Estimated by a model fitted to DFT

formula	functional	remark	result
Fm-3m Co2MnSi(110) on Fm-3m Au(110)	ML-r2SCAN+rVV10	-	ideal work of separation (W$_{sep}$) 3.03 J m⁻²
Mo$_3$B$_2$(201) on top of cubic CdS(110)	ML-r2SCAN+rVV10	this method failed a lab check: work of separation	ideal work of separation (W$_{sep}$) 1.75 J m⁻²
CoAl(110) on top of AlInAs$_2$(100) [zincblende (110)]	ML-r2SCAN+rVV10	this method failed a lab check: work of separation	ideal work of separation (W$_{sep}$) 2.09 J m⁻²
VB(010) on top of Ti$_2$N(110)	ML-r2SCAN+rVV10	-	ideal work of separation (W$_{sep}$) 5.24 J m⁻²
Pb(111) in contact with MgF$_2$(101)	ML-r2SCAN+rVV10	this method failed a lab check: a work of adhesion's change between two substrates	separation work 0.32 J m⁻²
SrMg$_2$Sb$_2$(0001) on top of Mg$_2$PN$_3$(100)	ML-r2SCAN+rVV10	-	ideal work of separation (W$_{sep}$) 0.89 J m⁻²
LaGa$_2$(0001) on top of SiS$_2$(100)	ML-r2SCAN+rVV10	this method failed a lab check: work of separation	ideal work of separation (W$_{sep}$) 1.64 J m⁻²
TiAlN$_2$(001) [rock salt (100)] on top of PdAs$_2$(100)	ML-r2SCAN+rVV10	-	ideal work of separation (W$_{sep}$) 2.1 J m⁻²
Fm-3m ScS(100) on Pm-3m ScPd3(100)	ML-r2SCAN+rVV10	-	ideal work of separation (W$_{sep}$) 2.32 J m⁻²
I4/mmm TiGa3(101) on Pnma CuSbS2(001)	ML-r2SCAN+rVV10	this method failed a lab check: work of separation	ideal work of separation (W$_{sep}$) 1.44 J m⁻²
Zr(0001) in contact with YF$_3$(111)	ML-r2SCAN+rVV10	this method failed a lab check: a work of adhesion's change between two substrates	separation work 1.29 J m⁻²
Cu(110) on top of SiO$_2$(100) (I$\bar{4}$2d)	ML-r2SCAN+rVV10	this method failed a lab check: work of separation	ideal work of separation (W$_{sep}$) 1.95 J m⁻²
ZnSe(110) on top of LaLuO$_3$(100)	ML-r2SCAN+rVV10	-	ideal work of separation (W$_{sep}$) 1.23 J m⁻²
Al(111) in contact with Pd$_2$Si(11$\bar{2}$1)	ML-r2SCAN+rVV10	this method has passed no lab check, and failed one on pairs that react	separation work 2.7 J m⁻²
TaS$_2$(0001) on top of hexagonal CuAlO$_2$(11$\bar{2}$0)	ML-r2SCAN+rVV10	this method failed a lab check: work of separation	ideal work of separation (W$_{sep}$) 0.66 J m⁻²
P4/mcc NbTe4(110) on Pm-3m MgPd(110)	ML-r2SCAN+rVV10	-	ideal work of separation (W$_{sep}$) 1.11 J m⁻²